# Learned estimates of DFT results for possibly hypothetical materials (not simulated directly)

CuZn(110) on Sr-ended SrZrO3(010) (orthorhombic perovskite structure)
functional: ML-r2SCAN+rVV10 with HSE06 band edges
n-type Schottky barrier height: 2.1 eV

Tl(0001) on KTaO3(110) (cubic perovskite structure)
functional: ML-r2SCAN+rVV10 with HSE06 band edges
n-type Schottky barrier height: -0.5 eV

Ni (111) in contact with spinel-type ZnAl2O4 (001)
functional: ML-r2SCAN+rVV10 with HSE06 band edges
n-type Schottky barrier height: 2.7 eV

Cu(111) on BaF2(110) (fluorite structure)
functional: ML-r2SCAN+rVV10 with HSE06 band edges
n-type Schottky barrier height: 4.1 eV

CuPd (110) in contact with pseudobrookite-type Ta3N5 (110)
functional: ML-r2SCAN+rVV10 with HSE06 band edges
n-type Schottky barrier height: 0.6 eV

TiN (001) in contact with SiC (110) (zinc blende type)
functional: ML-r2SCAN+rVV10 with HSE06 band edges
n-type Schottky barrier height: 0.6 eV

Pt (111) in contact with rock salt-type KBr (001)
functional: ML-r2SCAN+rVV10 with HSE06 band edges
n-type Schottky barrier height: 3.1 eV

Hf (0001) in contact with rock salt-type KBr (001)
functional: ML-r2SCAN+rVV10 with HSE06 band edges
n-type Schottky barrier height: 1.4 eV

Ag (111) in contact with BN (0001) (layered boron nitride type)
functional: ML-r2SCAN+rVV10 with HSE06 band edges
n-type Schottky barrier height: 3.0 eV

Ta (110) in contact with M′-fergusonite-type YTaO4 (010)
functional: ML-r2SCAN+rVV10 with HSE06 band edges
n-type Schottky barrier height: 1.2 eV

La (111) in contact with rhombohedral oxyfluoride-type YOF (0001)
functional: ML-r2SCAN+rVV10 with HSE06 band edges
n-type Schottky barrier height: 1.6 eV

Cr(110) on SiC(10−10) (4H structure)
functional: ML-r2SCAN+rVV10 with HSE06 band edges
n-type Schottky barrier height: 1.5 eV

Li (110) in contact with lithium niobate-type LiTaO3 (11−20)
functional: ML-r2SCAN+rVV10 with HSE06 band edges
n-type Schottky barrier height: 0.5 eV

Nb (110) in contact with M′-fergusonite-type YTaO4 (−111)
functional: ML-r2SCAN+rVV10 with HSE06 band edges
n-type Schottky barrier height: 1.4 eV

Ca(001) on MoO3(100) (molybdite structure)
functional: ML-r2SCAN+rVV10 with HSE06 band edges
n-type Schottky barrier height: 0.4 eV

W (110) in contact with scheelite-type SrMoO4 (112)
functional: ML-r2SCAN+rVV10 with HSE06 band edges
n-type Schottky barrier height: 0.8 eV

Mo (110) in contact with scheelite-type PbWO4 (101)
functional: ML-r2SCAN+rVV10 with HSE06 band edges
n-type Schottky barrier height: 1.4 eV

Ir(111) on NaTaO3(120) (orthorhombic perovskite structure)
functional: ML-r2SCAN+rVV10 with HSE06 band edges
n-type Schottky barrier height: 0.9 eV

Sn (100) in contact with fluorite-type CaF2 (110)
functional: ML-r2SCAN+rVV10 with HSE06 band edges
n-type Schottky barrier height: 4.4 eV

Sb (0001) in contact with rock salt-type KBr (001)
functional: ML-r2SCAN+rVV10 with HSE06 band edges
n-type Schottky barrier height: 3.1 eV

Au (111) in contact with K2NiF4-type Sr2TiO4 (001)
functional: ML-r2SCAN+rVV10 with HSE06 band edges
n-type Schottky barrier height: 2.1 eV

Sn (100) in contact with rhombohedral perovskite-type LaAlO3 (10−10)
functional: ML-r2SCAN+rVV10 with HSE06 band edges
n-type Schottky barrier height: 1.6 eV

Re (0001) in contact with fluorite-type PbF2 (111)
functional: ML-r2SCAN+rVV10 with HSE06 band edges
n-type Schottky barrier height: 2.3 eV

Ir (111) in contact with matlockite-type LaOBr (001)
functional: ML-r2SCAN+rVV10 with HSE06 band edges
n-type Schottky barrier height: 2.1 eV